Output of a DFT surrogate.

a LaS(100) contact to CaZn2As2(0001) was studied in ML-r2SCAN+rVV10 with HSE06 band edges (remark: this method failed a lab check), where its electron Schottky barrier equals 0.41 eV.
Within ML-r2SCAN+rVV10 with HSE06 band edges, a BaNbO3(110) contact to monoclinic ZrO2(110) (remark: this method failed a lab check) is found to have an electron Schottky barrier of 0.92 eV.
an Ir(111) contact to PdS2(001) was studied in ML-r2SCAN+rVV10 with HSE06 band edges (remark: this method failed a lab check), where its electron Schottky barrier equals 0.35 eV.
a HfTe2(0001) contact to cubic GaN(100) was studied in ML-r2SCAN+rVV10 with HSE06 band edges (remark: this method failed a lab check), where its electron Schottky barrier equals 0.76 eV.
Within ML-r2SCAN+rVV10 with HSE06 band edges, Fm-3m AcH2(110) on Pbcn AlTaO4(010) (remark: this method failed a lab check) is found to have an electron Schottky barrier of 0.43 eV.
Fm-3m Ag(100) on 4H SiC(0001)A was studied in ML-r2SCAN+rVV10 with HSE06 band edges (remark: this method failed a lab check), where its electron Schottky barrier equals 1.82 eV.
Within ML-r2SCAN+rVV10 with HSE06 band edges, a NbRu(101) contact to RuSi(100) (remark: this method failed a lab check) is found to have an electron Schottky barrier of 0.42 eV.
Within ML-r2SCAN+rVV10 with HSE06 band edges, P4/mmm MnPt(001) on Pnma SrY2O4(001) (remark: this method failed a lab check) is found to have an electron Schottky barrier of 1.60 eV.
an Ag(110) contact to MgF2(100) was studied in ML-r2SCAN+rVV10 with HSE06 band edges (remark: this method failed a lab check), where its electron Schottky barrier equals 2.12 eV.
a Pd2B(110) contact to In2Se3(10-10) was studied in ML-r2SCAN+rVV10 with HSE06 band edges (remark: this method failed a lab check), where its electron Schottky barrier equals 0.66 eV.
a NdZn(110) contact to hexagonal MoTe2(0001) was studied in ML-r2SCAN+rVV10 with HSE06 band edges (remark: this method failed a lab check; 4f levels left out), where its electron Schottky barrier equals 0.30 eV.
a Co2Si(001) contact to Cu2CdSnS4(001) was studied in ML-r2SCAN+rVV10 with HSE06 band edges (remark: this method failed a lab check), where its electron Schottky barrier equals 0.32 eV.